Estimates for ideal, clean interfaces

formula & theory & interfacial work of separation [J/m^2] \\
\hline
R-3 CrCl3(0001) on P-3m1 CaI2(0001) & ML-r²SCAN+rVV10 & 0.2 \\
P4/mmm CoPt(100) on Pm-3m TaIr3(100) & ML-r²SCAN+rVV10 & 5.7 \\